Approximate values from a learned model (not simulated directly):

According to ML-r2SCAN+rVV10, francium potassium antimonide (FrK2Sb) (space group Fm-3m, cubic) has a formation energy E_f calculated with spin–orbit coupling (SOC) of -0.58 eV atom⁻¹.